Estimated by a model fitted to DFT

compound	method	work of separation [J/m²]
WC-type ZrTe(11-20) on tetragonal TiGa3(001)	ML-estimated r²SCAN+rVV10	2.21